Rough figures, taken from calculations and perturbed at random.

The value we adopt for the approximate HSE06 + spin-orbit coupling conduction-band offset (second layer minus the first layer) of the AlGaAs (Al fraction 0.4375)/AlGaAs (Al fraction 0.5625) heterojunction grown on GaAs(001) is about 0.09 eV.
The approximate HSE06 + spin-orbit coupling conduction-band offset (second layer minus the first layer) for the GaPSb (Sb fraction 0.625)/InGaP (In fraction 0.6875) heterojunction grown on GaAs(001) is -0.2 eV.
[approximate HSE06 + spin-orbit coupling] The conduction-band offset (second layer minus the first layer) for the InAlP (In fraction 0.5)/AlGaAs (Al fraction 0.9375) heterojunction grown on GaAs(001) is about -0.2 eV.
We report the approximate HSE06 + spin-orbit coupling conduction-band offset (second layer minus the first layer) for AlAs0.9375Sb0.0625/GaAs0.8125Sb0.1875 on GaAs(001) as -0.3 eV.
In this work, the conduction-band offset (second layer minus the first layer) for the AlAs/In₀.₂₅Ga₀.₇₅As₀.₆₈₇₅P₀.₃₁₂₅ heterojunction grown on GaAs(110) at the approximate HSE06 + spin-orbit coupling level is -0.04 eV.
Evaluating the conduction-band offset (second layer minus the first layer) for β-AlGaO3/β-AlIn0.25Ga0.75O3 on β-AlGaO3(010) with approximate dielectric-dependent hybrid + spin-orbit coupling gives about -0.51 eV.
The approximate HSE06 + spin-orbit coupling data give the conduction-band offset (second layer minus the first layer) for the AlGaN (Al fraction 0.9375)/In₀.₁₂₅Al₀.₆₂₅Ga₀.₂₅N heterojunction grown on AlN(101̄0) as about -0.5 eV.
For the In₀.₁₈₇₅Al₀.₃₇₅Ga₀.₄₃₇₅As/GaAs heterojunction grown on GaAs(001), the conduction-band offset (second layer minus the first layer) at the approximate HSE06 + spin-orbit coupling level of theory is about -0.2 eV.
We consider AlP/GaP on GaP(110), for which the approximate HSE06 + spin-orbit coupling conduction-band offset (second layer minus the first layer) is 0.5 eV.
Q: What is the approximate HSE06 + spin-orbit coupling conduction-band offset (second layer minus the first layer) for In0.1875Ga0.8125P/AlAs on GaAs0.5P0.5(110)? A: -0.7 eV.
The conduction-band offset (second layer minus the first layer) for the β-Al₀.₅In₀.₂₅Ga₁.₂₅O₃/β-AlIn₀.₂₅Ga₀.₇₅O₃ heterojunction grown on β-Ga₂O₃(001), according to approximate dielectric-dependent hybrid + spin-orbit coupling, is 0.59 eV.
System: the In₀.₆₈₇₅Al₀.₁₂₅Ga₀.₁₈₇₅As/InGaAs (In fraction 0.5625) heterojunction grown on InP(001); functional: approximate HSE06 + spin-orbit coupling; conduction-band offset (second layer minus the first layer): about 0.10 eV.
Density functional theory with approximate HSE06 + spin-orbit coupling puts the conduction-band offset (second layer minus the first layer) for the Si₀.₆₂₅Ge₀.₃₄₃₇₅Sn₀.₀₃₁₂₅/SiGe (Ge fraction 0.8125) heterojunction grown on Ge(001) at about 0.6 eV.
Modelling the SiGe (Ge fraction 0.03125)/SiGe (Ge fraction 0.5) heterojunction grown on Si(001) with approximate HSE06 + spin-orbit coupling, one finds that the conduction-band offset (second layer minus the first layer) is about -0.1 eV.
Within approximate HSE06 + spin-orbit coupling, the conduction-band offset (second layer minus the first layer) for the AlGaAs (Al fraction 0.625)/InGaP (In fraction 0.625) heterojunction grown on GaAs(001) comes to -0.19 eV.
We consider the ZnCdS (Zn fraction 0.375)/Hg₀.₀₆₂₅Zn₀.₇₅Mg₀.₁₈₇₅S heterojunction grown on ZnSe(001), for which the approximate HSE06 + spin-orbit coupling conduction-band offset (second layer minus the first layer) is about 0.6 eV.
In approximate HSE06 + spin-orbit coupling, the conduction-band offset (second layer minus the first layer) associated with the Al₀.₈₁₂₅Ga₀.₁₈₇₅As₀.₁₈₇₅Sb₀.₈₁₂₅/InAs heterojunction grown on GaSb(001) is -1.1 eV.
Property: conduction-band offset (second layer minus the first layer); system: the LaAl₀.₂₅Sc₀.₇₅O₃/Ba₀.₅Sr₀.₅TiO₃ heterojunction grown on Ba₀.₅Sr₀.₅TiO₃(001) (remark: this method failed a lab check: barrier for electrons); approximate dielectric-dependent hybrid + spin-orbit coupling value: about -2.65 eV.
